Properties predicted by machine learning for materials that may not exist (not simulated directly):

We ran ML-r2SCAN on BaSi(BO3)2 (space group R-3c) and found that its shear modulus is 53 GPa.
We ran ML-r2SCAN+rVV10 on F2 O4 Sn1 Te1 (space group P-421m) and found that its shear modulus is 57 GPa.
We ran ML-r2SCAN+U on V2CrCo2NiO10 (space group C2/c) and found that its shear modulus is 64 GPa.
We ran ML-r2SCAN on Mg1 Pd2 Zr1 (space group Fm-3m) and found that its shear modulus is 38.0 GPa.
When EuIn11 (space group I41/amd) is calculated with ML-r2SCAN, the shear modulus is 10.0 GPa.
When K6Zn3N4 (space group P3m1) is calculated with ML-r2SCAN, the shear modulus is 11.7 GPa.
We ran ML-r2SCAN on Al7 Ca2 Ni2 Y1 (space group R-3m) and found that its shear modulus is 61 GPa.
When B10 Bi8 Ca2 N22 O9 (space group P-1) is calculated with ML-r2SCAN, the shear modulus is 37.9 GPa.